At the ML-HSE06 level, triclinic C₁₈H₂₆F₁₂HgN₂P₂Bi₂ in P1̄ shows an estimated electronic band gap of 4.30 eV.

At the ML-HSE06 level, triclinic C₂₆H₂₆S₂ in P1̄ shows an estimated electronic band gap of 2.97 eV.

At the ML-HSE06 level, orthorhombic BeCr₃SiB₄ in Imm2 shows an estimated electronic band gap of 0.00 eV.

At the ML-HSE06 level, tetragonal Ti₂CoO₄ in P4₁2₁2 shows an estimated electronic band gap of 1.55 eV.

According to ML-HSE06, rhombohedral Sn₃LiI₈ in R3̄m has an estimated electronic band gap of 0.00 eV.

At the ML-HSE06 level, orthorhombic La₃O₇P in Cmmm shows an estimated electronic band gap of 5.43 eV.

At the ML-HSE06 level, K2ZnAc4O14·2H2O in P-1 shows an estimated electronic band gap of 4.36 eV.

At the ML-HSE06+D3 level, NiZn2Cd2O4(OH)F in P63mc shows an estimated electronic band gap of 2.19 eV.

At the ML-HSE06 level, Ca23HfW7PoO48 in P-1 shows an estimated electronic band gap of 2.64 eV.

At the ML-HSE06 level, orthorhombic Co₃LaSi₂ in Imma shows an estimated electronic band gap of 0.00 eV.

According to ML-PBE0, orthorhombic NpPaMg₂O₈ in Cmmm has an estimated electronic band gap of 3.42 eV.

At the ML-G0W0 with spin-orbit coupling level, triclinic ordered MgSiSb₁.₅As₀.₃P₀.₂ in P1̄ shows an estimated electronic band gap of 1.41 eV.